Estimates, from a fitted model

ML-estimated band gap energy [eV]
In0.01Ne0.99: 17.9
TiO3: 3.0
Ru0.8Rh0.2S1.95: 1.2
Na0.08K0.92Sb5S8: 1.7
LiMnN: 1.6
GaAs0.84P0.16: 1.6
Lu0.8Yb0.2VO4: 3.7
EuCd0.92Mg0.08GeSe4: 2.2